Surrogate-model predictions

| formula | method | work of separation [J/m²] |
|---|---|---|
| SnSe(100) (Pnma) with a rhombohedral NaBiO$_3$(0001) overlayer | ML-estimated r2SCAN+rVV10 | 0.4 |
| monoclinic BiO$_2$(100) with a cubic Ba$_2$MgWO$_6$(111) overlayer | ML-estimated r2SCAN+rVV10 | 1.53 |